Machine-learning estimates, not calculations

crystal & method & remark & work of separation [J/m²] \\
\hline
palladium diarsenide (100) [Pa-3] on rubidium manganese fluoride (100) [Pm-3m] & ML-predicted r2SCAN+rVV10 & this method failed a lab check: work of separation & 0.61 \\